Rough figures, taken from calculations and perturbed at random

Crystal	System	Functional	Remark	Result
zinc-blende InP	V_In-V_P pair	approximate HSE06	v_In can rearrange into a lower defect	charge-conserving binding energy for v_In(-3) + v_P(+1) → v_In–v_P(-2) 2.27 eV
β-Si3N4	O on N's site next to Si on N's site	approximate HSE06	-	energy lowering upon pairing, O_N(+1) + Si_N(+1) → O_N–Si_N(+2) -0.84 eV
In0.5Ga0.5As, with In and Ga in alternate (001) planes (the real alloy is mostly random)	V_In defect in the first coordination shell of the Si_In substitutional defect	approximate HSE06	v_In can rearrange into a lower defect	binding energy (positive if they attract) (Fermi level at mid-gap) 0.67 eV
crystalline InGaZnO4, with Ga and Zn ordered in rows	vacancy left by a missing O atom adjacent to a vacant Ga site	approximate HSE06	the host may rearrange around v_Ga–v_O(+2); a lower state of v_Ga–v_O(+2) may be missing; the host may rearrange around v_Ga(0); v_Ga can rearrange into a lower defect	binding energy (positive if they attract) (v_Ga(0) + v_O(+2) → v_Ga–v_O(+2)) 1.53 eV